Surrogate-model predictions for materials that may not exist

Calculations on Mg8Au6Al (Pm-3m, cubic) with ML-r2SCAN yield a bulk modulus B of 80 GPa.
With ML-r²SCAN+rVV10, we obtain for Al3Sc(111) deposited on IrO2(101) (rutile type) (remark: this method failed a lab check) an ideal work of separation (W_sep) of 4.34 J/m².